Estimated by a model fitted to DFT

According to ML-r2SCAN+rVV10, P6222 NbSi2(10-10) on Pm-3m ScAl3(110) has an ideal work of separation of 3.01 J/m².